Estimated by a model fitted to DFT

| Compound | Functional | Work of separation [J/m²] |
|---|---|---|
| P63/mmc Hf2S(10-12) on P-6m2 TaN(10-10) | surrogate r2SCAN+rVV10 | 3.29 |